# Surrogate-model predictions for real and hypothetical materials

Calculations on CrO(TeO₄) (P1̄) with ML-DFT (r2SCAN) yield a bulk modulus of 61 GPa.

With ML-r2SCAN+rVV10, we obtain for La₂I₂Br₃O (P2₁2₁2₁) a bulk modulus of 24.3 GPa.

With ML-DFT (r2SCAN), we obtain for TiGa₁₄Ag₇Mo₈As (C2) a bulk modulus of 139 GPa.

Calculations on La14Er2Sb7Pt15Au (Cmm2) with ML-DFT (r2SCAN) yield a bulk modulus of 92 GPa.